Output of a DFT surrogate for materials that may not exist (not simulated directly).

With ML-r2SCAN with HSE06 band edges, we obtain for C_O in Ca₂(Se₂O₅)(SeO₃) (P1̄) (remark: further charges may be stable) a transition level above valence band (+1/0) of 2.58 eV.

Calculations on Li₈GdTi₄V₇O₂₄ (P4₂/nmc) with ML-r2SCAN+U yield a mean electron mass of 4.1 electron masses.

Calculations on K₂Li₂ZrSe₂S₂ (C2/m) with ML-r²SCAN yield a mean lattice thermal conductivity with one isotope of each element at 300 K by the Boltzmann equation in r2SCAN of 1.59 W/(m K).

Calculations on Na₂SiSe₃ (C2/c) with ML-r2SCAN+rVV10 yield a hole mass of 1.44 m_e.